Estimates from a network trained on simulations for possibly hypothetical materials.

## Bi<sub>3</sub>MoO<sub>6</sub> (R3, #146)
ML-PBEsol+U results
ion-clamped dielectric constant: 7.71

## BaScGa<sub>3</sub>O<sub>7</sub> (Cmm2, #35)
ML-DFT (r2SCAN) results
ion-clamped dielectric constant: 3.44

## YPdNbO6 (P21/c)
ML-HSE06, on the structure from r2SCAN results
electronic contribution to the relative permittivity at the HSE06 level: 6.00

## Pb<sub>2</sub>HfZrO<sub>6</sub> (C2, #5)
ML-DFT (r2SCAN) results
electronic contribution to the dielectric constant from r2SCAN: 5.60

## Ca<sub>14</sub>LaTa<sub>8</sub>Ga<sub>7</sub>O<sub>46</sub> (R3m, #160)
ML-hybrid DFT (HSE06) results
ion-clamped dielectric constant: 3.95

## Ca<sub>3</sub>NiO<sub>4</sub> (R-3m, #166)
ML-DFT (r2SCAN) results
electronic contribution to the dielectric constant from r2SCAN: 4.04

## HgF2 (Pa-3)
ML-DFT (r2SCAN) results
ion-clamped dielectric constant: 3.76

## C<sub>9</sub>H<sub>18</sub>N<sub>4</sub>O<sub>2</sub> (P-1, #2)
ML-DFT (r2SCAN) results
electronic contribution to the dielectric constant from r2SCAN: 2.51

## P<sub>3</sub>O<sub>7</sub> (Pmmn, #59)
ML-hybrid DFT (HSE06) results
ion-clamped dielectric constant: 2.59

## Bi<sub>15</sub>Sb<sub>5</sub>Te<sub>21</sub>Se<sub>14</sub> (P-1, #2)
ML-DFT (r2SCAN) results
ion-clamped dielectric constant: 19.5

## Ra<sub>3</sub>CaTa<sub>2</sub>O<sub>9</sub> (P-3m1, #164)
ML-hybrid DFT (HSE06) results
ion-clamped dielectric constant: 4.04

## MgHf2O4·2H2O (Fddd)
ML-hybrid DFT (HSE06) results
ion-clamped dielectric constant: 3.36